ML estimates for possibly hypothetical materials (not calculations)

Pt2Ga3 (space group P-3m1), (10-10) surface / ML-BEEF-vdW, on RPBE's structures / ΔE_ads of H* (DFT, BEEF-vdW) 0.09 eV